Surrogate-model predictions

α-quartz SiO2 (P3221), one Mg atom in place of a host Si atom as a nearest neighbour of a single Be atom replacing Si by ML-HSE06 (remark: shallow levels aren't counted) -> ε(-1/-2) − E_V 3.75 eV
rhombohedral perovskite LaAlO3, nearest-neighbour configuration of substitutional Zr on the La site and one Zr atom in place of a host La atom by surrogate HSE06 -> binding energy (positive if they attract) (Zr_La(+1) + Zr_La(+1) → Zr_La–Zr_La(+2)) 0.11 eV
zinc-blende ZnTe, F on Te moving with a neighbouring V_Te in the +2 charge state by ML-predicted r2SCAN -> migration barrier 1.75 eV
silicon, Sr on Si's site next to interstitial C by ML-predicted HSE06 -> complex binding energy, Sr_Si(-1) + C_i(0) → Sr_Si–C_i(-1) 1.51 eV
BN (F-43m), migration of interstitial Cu, zinc-blende, charge 0 by surrogate r2SCAN -> migration barrier 0.6 eV
SiGe, ordered as zinc blende (the real alloy is random), nearest-neighbour pair of one F atom in an interstitial position and As on the Ge sublattice by ML-predicted HSE06 -> pair binding energy (As_Ge(+1) + F_i(+1) → As_Ge–F_i(+2)) -0.24 eV
monoclinic HfO2 (P21/c), one Na atom in an interstitial position directly beside one Ta atom in place of a host Hf atom by ML-estimated HSE06 -> binding energy (positive if they attract) (Ta_Hf(-1) + Na_i(+1) → Ta_Hf–Na_i(0)) 0.56 eV
anatase TiO2 (I41/amd), nearest-neighbor pair of a Cu_i interstitial and C at an O site by surrogate HSE06 (remark: shallow levels aren't counted) -> position of the +2/-1 level above the VBM 3.1 eV